Crystal & Space group & Case & Method & Remark & Result \\
\hline
K$_{2}$PdCl$_{4}$(001) (P4/mmm) on Cd$_{2}$GeAs$_{4}$(001) (Pnma) & - & - & ML-r²SCAN+rVV10 & this method failed a lab check & work of separation W$_{sep}$ 0.18 J m-2 \\
Na$_{2}$Sr$_{2}$C$_{3}$O$_{9}$ & No. 146 & - & ML-DFT-r2SCAN & - & ε$_{inf}$ 2.48 \\
NiSO4 & P21 & - & ML-r²SCAN+U & - & hole effective mass 7.8 m_e \\
CuBSe$_{2}$ & No. 122 & - & ML-DFT-r2SCAN & - & ε$_{s}$ 9.5 \\
ordered Mg$_{0.25}$Zn$_{0.75}$CO$_{3}$ & No. 148 & - & ML-DFT-r2SCAN & without LO-TO splitting & highest optical phonon frequency at Γ 1462 cm-1 \\
Mo & - & dilute solid solution of manganese & ML-DFT-r2SCAN & - & impurity solution energy relative to its pure element 0.24 eV \\
AuZn$_{2}$F$_{5}$ & No. 63 & at 300 K & ML-DFT-r2SCAN & - & κ$_{L}$ (isotopically pure) 2.04 W/(m·K) \\
amorphous SiO$_{2}$/HfO$_{2}$ interface modified by an oxide layer of 75 at.% Ce and 25 at.% Ti on a cation basis & - & - & ML-DFT-r2SCAN & a learned potential made the glass; this method failed a lab check; the HfO2 is largely crystalline & shift in threshold voltage -0.449 V \\
H$_{9}$C$_{4}$N$_{2}$ & No. 2 & Zn incorporated on the C sublattice (Zn$_\text{C}$) & ML-DFT-HSE06 & further charges may be stable & E(+/0) - E$_{VBM}$ 1.16 eV \\
YPt$_{3}$ on top of c-BN(110) & - & - & ML-r²SCAN with HSE06 band edges & this method failed a lab check & n-type Schottky barrier 2.63 eV \\
CuPtBa$_{4}$ & No. 10 & neutral missing Ba atom (v$_\text{Ba}$), Ba-rich & ML-r²SCAN+rVV10 & - & formation energy E$_{f}$ 1.65 eV \\
Pd$_{2}$BaSe$_{3}$ & No. 92 & - & ML-DFT-r2SCAN & - & effective mass of electrons 0.85 m_e \\